Estimates from a network trained on simulations for real and hypothetical materials (not simulated directly).

When RhIn on β-Ga2O3(-201) is calculated with ML-DFT-r2SCAN, the interfacial energy is 1.3 J m-2.

We ran ML-DFT-r2SCAN on the interface between WSi2 and InGaAs2(001) and found that its interfacial energy is 2.0 J m-2.

We ran ML-DFT-r2SCAN on the interface between LaOs2 and Si(110), with Ba segregation and found that its interfacial energy is -0.7 J m-2.

When the interface between VIr and AlP(110) is calculated with ML-DFT-r2SCAN, the interfacial energy is 1.1 J m-2.

We ran ML-DFT-r2SCAN on the interface between Y5Ge3 and Ga2AsSb(110) and found that its interfacial energy is -0.7 J m-2.

When the interface between CuS2 and GaN(000-1) is calculated with ML-DFT-r2SCAN, the interfacial energy is 0.7 J m-2.

We ran ML-DFT-r2SCAN on the interface between NiSi2 and SiGe(001) and found that its interfacial energy is 0.8 J m-2.

We ran ML-DFT-r2SCAN on the interface between RhO2 and H-terminated diamond(111) and found that its interfacial energy is 0.4 J m-2.